Values estimated by a neural network for real and hypothetical materials.

Within ML-r2SCAN+rVV10, Fe2PdS4 [Fd-3m] is found to have a formation energy per atom of -0.43 eV per atom.
Within ML-r2SCAN+rVV10, InF2 [Pbca] is found to have a formation energy per atom of -2.52 eV per atom.
CoTi8O9 [Pmmm] was studied in ML-r2SCAN meta-GGA, where its formation energy per atom equals -2.66 eV per atom.
Within ML-r2SCANh, Ca9Y3P16 [C2/m] is found to have a formation energy per atom of -1.26 eV per atom.
Al2Hf3N5 [C2/m] was studied in ML-r2SCAN meta-GGA, where its formation energy per atom equals -1.61 eV per atom.
Within ML-r2SCAN meta-GGA, Ba5YZn6 [Cmmm] is found to have a formation energy per atom of -0.16 eV per atom.
Within ML-r2SCAN+U, Li10MnPb6(AsO4)(PO4)7 [P1] is found to have a formation energy per atom of -2.28 eV per atom.
Sn4As2S [Cmcm] was studied in ML-r2SCAN+rVV10, where its formation energy per atom equals -0.13 eV per atom.
C13H8Br3NO [P-1] was studied in ML-r2SCAN+rVV10, where its formation energy per atom equals -0.02 eV per atom.
VCu3P3 [Pmn21] was studied in ML-r2SCAN+rVV10, where its formation energy per atom equals -0.26 eV per atom.
Within ML-r2SCAN meta-GGA, TaW2Pt2 [P1] is found to have a formation energy per atom of -0.34 eV per atom.
Within ML-r2SCAN meta-GGA, Sr2PtSi3 [P6/mmm] is found to have a formation energy per atom of -0.82 eV per atom.
Within ML-r2SCAN meta-GGA, La2Rh2Ga2C [C2/m] is found to have a formation energy per atom of -0.73 eV per atom.
NpGe2O6 [C2/m] was studied in ML-r2SCAN meta-GGA, where its formation energy per atom equals -2.43 eV per atom.
LaCu2Sb2O4Te2 [I4/mmm] was studied in ML-r2SCAN+rVV10, where its formation energy per atom equals -1.45 eV per atom.
Ca2ErAgHg2O6 [P21/m] was studied in ML-r2SCAN meta-GGA, where its formation energy per atom equals -2.11 eV per atom.